Machine-learning estimates, not calculations

ML-predicted r2SCAN+rVV10 run on Ir(100) deposited on ZrAl3(001) finished: work of separation = 5.78 J/m²
ML-predicted r2SCAN+rVV10 run on P63/mmc BaAgP(0001) on P-3m1 BaMg2P2(0001) finished: work of separation = 0.75 J/m²
ML-predicted r2SCAN+rVV10 run on P4/mmm FePt(100) on Pm-3m LaMg(111) finished: work of separation = 3.42 J/m²
ML-predicted r2SCAN+rVV10 run on Cr3C2(001) deposited on Cu3VSe4(100) (remark: this method failed a lab check: work of separation) finished: work of separation = 1.83 J/m²
ML-predicted r2SCAN+rVV10 run on LaH2(110) deposited on HfIr3(100) finished: work of separation = 2.55 J/m²
ML-predicted r2SCAN+rVV10 run on 6H SiC(0001)A on P-3m1 ZrS2(0001) finished: work of separation = 0.91 J/m²
ML-predicted r2SCAN+rVV10 run on PdGa(111) deposited on Bi(0001) finished: work of separation = 1.29 J/m²
ML-predicted r2SCAN+rVV10 run on Pt3Ge(112) deposited on CaZrO3(001) (remark: this method failed a lab check: work of separation) finished: work of separation = 1.41 J/m²
ML-predicted r2SCAN+rVV10 run on Pna21 MgSiN2(010) on P63mc GaN(10-10) finished: work of separation = 1.99 J/m²
ML-predicted r2SCAN+rVV10 run on FeCo(110) deposited on Sc2Se3(001) (remark: this method failed a lab check: work of separation) finished: work of separation = 1.43 J/m²
ML-predicted r2SCAN+rVV10 run on Y2C3(100) deposited on LiI(100) (remark: this method failed a lab check: work of separation) finished: work of separation = 0.73 J/m²
ML-predicted r2SCAN+rVV10 run on β-MoTe2(001) deposited on Sn(101) finished: work of separation = 0.49 J/m²